Output of a DFT surrogate for materials that may not exist (not first-principles results)

compound & space group & system & method & work function [eV] \\
\hline
BaGe2(100) & Fm-3m & - & ML-r²SCAN & 3.05 \\
Pt5GeAs & P4/mmm & (001) surface & ML-r²SCAN & 5.22 \\
Ga9ZnNb4(010) & Cmmm & - & ML-GGA-PBEsol & 4.30 \\
TlRhSb(201) & P213 & - & ML-RPBE & 4.09 \\
SnCuTi(101) & Pnma & - & ML-r2SCAN+rVV10 & 4.48 \\
Zr4CP3(0001) & R-3m & - & ML-r²SCAN & 5.19 \\
Ba3CuTe2O9 & P-3m1 & (10-12) surface & ML-r²SCAN & 3.99 \\
Ir2TaSn & Fm-3m & (211) surface & ML-r²SCAN & 4.45 \\